Estimated by a model fitted to DFT

{"formula": "α-Al2O3", "case": "W_Al-V_Al pair", "xc": "ML-HSE06", "association energy for W_Al(+2) + v_Al(-3) → W_Al–v_Al(-1) [eV]": 2.99}
{"formula": "HfO2", "sg": "Pca21", "case": "first-neighbour pair formed by an interstitial N atom and one Cr atom in an interstitial position", "xc": "surrogate HSE06", "remark": "shallow levels aren't counted", "transition level for +2/+1 relative to the VBM [eV]": 2.31}
{"formula": "4H-SiC", "case": "single C atom replacing Si immediately neighbouring interstitial Cr", "xc": "ML-HSE06", "binding energy of the pair in charge state 0 [eV]": 1.71}
{"formula": "monoclinic ZrO2", "case": "first-neighbour pair formed by one Cd atom in place of a host Zr atom and an interstitial N atom", "xc": "surrogate HSE06", "remark": "shallow levels aren't counted", "location of ε(+4/+3) above the valence band edge [eV]": 0.05}
{"formula": "wurtzite GaN", "case": "Ta-on-Ga substitution adjacent to the Si_Ga substitutional defect", "xc": "surrogate HSE06", "remark": "shallow levels aren't counted", "+3/+2 transition level relative to the CBM (downward) [eV]": 1.15}